Output of a DFT surrogate for materials that may not exist (not simulated directly).

[ML-r2SCAN meta-GGA] monoclinic K4CuAuAs2 (No. 12), temperature: 300 K: heat-capacity-weighted anharmonic phonon linewidth as a percentage of frequency = 3.9